Estimates for ideal, clean interfaces

Crystal & Method & Remark & W$_{sep}$ [J m⁻²] \\
\hline
film of P4/mmm TiAl(001) on Pbam Bi$_{2}$Al$_{4}$O$_{9}$(100) & ML-r2SCAN+rVV10 & this method failed a lab check: work of separation & 3.41 \\
Pm-3m NbO(100) on I4/mcm Hf2Si(001) & ML-r2SCAN+rVV10 & - & 4.15 \\
film of Fm$\bar{3}$m HgPo(110) on Fm$\bar{3}$m TaN(100) & ML-r2SCAN+rVV10 & - & 1.59 \\
film of Pm$\bar{3}$m YAg(111) on Pnma IrSi(011) & ML-r2SCAN+rVV10 & - & 3.06 \\
film of P4/mmm CuAu(001) on R3m InSe(0001) & ML-r2SCAN+rVV10 & this method failed a lab check: work of separation & 0.99 \\
film of Fm$\bar{3}$m TiN(100) on P6$_{3}$/mmc MgMoN$_{2}$(10$\bar{1}$0) & ML-r2SCAN+rVV10 & this method failed a lab check: work of separation & 1.67 \\
Pb(001) coating on Pt-ended PtCoO$_{2}$(0001) & ML-r2SCAN+rVV10 & this method has passed no lab check, and failed one on pairs that react & 3.39 \\
Pm-3m HfIr3(111) on Pm-3m RuAl(111) & ML-r2SCAN+rVV10 & - & 4.7 \\
film of Pm$\bar{3}$m Ca$_{3}$SnO(100) on Cmcm InI(010) & ML-r2SCAN+rVV10 & - & 0.64 \\
film of Pm$\bar{3}$m MgPd(110) on Pmmm KAuO$_{2}$(010) & ML-r2SCAN+rVV10 & this method failed a lab check: work of separation & 0.23 \\
film of P4/nmm Ta$_{2}$Se(001) on I4/mcm Hf$_{2}$Ge(211) & ML-r2SCAN+rVV10 & - & 1.08 \\
film of Ibam Ba$_{2}$ZnSb$_{2}$(110) on Cmcm La$_{3}$TaO$_{7}$(110) & ML-r2SCAN+rVV10 & - & 1.14 \\
film of R$\bar{3}$m RbLuS$_{2}$(0001) on F$\bar{4}$3m ZnSe(111)B & ML-r2SCAN+rVV10 & - & 0.83 \\
Na(110) on ZnO(10−10) (wurtzite structure) & ML-r2SCAN+rVV10 & this method failed a lab check: a work of adhesion's change between two substrates & 0.91 \\
film of Im$\bar{3}$m Cr(100) on I4mm Pb$_{2}$ZrTiO$_{6}$(110) [perovskite (100)] & ML-r2SCAN+rVV10 & this method failed a lab check: work of separation & 2.29 \\
Re(0001) on SnO(001) (litharge structure) & ML-r2SCAN+rVV10 & this method failed a lab check: a work of adhesion's change between two substrates & 1.62 \\
film of Fm$\bar{3}$m ZrB$_{12}$(111) on Cmc2$_{1}$ Al$_{4}$CO$_{4}$(110) & ML-r2SCAN+rVV10 & this method failed a lab check: work of separation & 1.52 \\
film of P$\bar{6}$2m Pt$_{2}$Ge(11$\bar{2}$1) on I4/mcm Ta$_{2}$Ni(211) & ML-r2SCAN+rVV10 & - & 4.68 \\
film of P4$_{2}$/mnm V$_{8}$N(110) on P6$_{3}$/mmc AgCoO$_{2}$(10$\bar{1}$0) & ML-r2SCAN+rVV10 & this method failed a lab check: work of separation & 4.13 \\
F-43m BeS(110) on Fm-3m KI(110) & ML-r2SCAN+rVV10 & - & 0.43 \\
film of Pm$\bar{3}$m ZrIr$_{3}$(111) on Pm$\bar{3}$m YB$_{6}$(111) & ML-r2SCAN+rVV10 & - & 5.12 \\
Al(001) coating on ZnF$_{2}$(100) & ML-r2SCAN+rVV10 & this method has passed no lab check, and failed one on pairs that react & 1.18 \\
film of Pm$\bar{3}$m MgPd(111) on P6/mmm NbAu$_{2}$(11$\bar{2}$0) & ML-r2SCAN+rVV10 & - & 3.12 \\
Fm-3m Pd(100) on I4/mcm SrS2(100) & ML-r2SCAN+rVV10 & this method failed a lab check: work of separation & 2.12 \\
film of P$\bar{6}$m2 WC(10$\bar{1}$0) on F$\bar{4}$3m BeTe(100) & ML-r2SCAN+rVV10 & this method failed a lab check: work of separation & 1.5 \\
Nb(110) coating on MoO$_{2}$(100) & ML-r2SCAN+rVV10 & this method has passed no lab check, and failed one on pairs that react & 3.15 \\
P63/mmc Zr3Al3C5(0001) on P63/mmc V2AlC(10-10) & ML-r2SCAN+rVV10 & - & 1.84 \\
film of Fm$\bar{3}$m InTe(100) on P6$_{3}$/mmc Ti(10$\bar{1}$0) & ML-r2SCAN+rVV10 & - & 2.38 \\
film of P6/mmm TiB$_{2}$(10$\bar{1}$2) on I4$_{1}$/amd MoB(001) & ML-r2SCAN+rVV10 & - & 5.17 \\
P21/c TaON(11-1) on Fm-3m NaI(100) & ML-r2SCAN+rVV10 & - & 0.34 \\
film of I4/mcm Mo$_{5}$Ge$_{3}$(110) on Fm$\bar{3}$m Ni(111) & ML-r2SCAN+rVV10 & - & 3.87 \\
film of Im$\bar{3}$m Ta(110) on P$\bar{3}$m1 Sb$_{2}$Te(0001) & ML-r2SCAN+rVV10 & - & 2.64 \\